# Surrogate-model predictions (not first-principles results)

When trigonal Sb2Te(0001) with a cubic PrB6(111) overlayer is calculated with ML-r²SCAN+rVV10, the shortest distance across is 2.64 Å.
When Ir4RuY5 [P4/mmm, no. 123] is calculated with ML-r²SCAN, the volume is 19.9 Å³ per atom.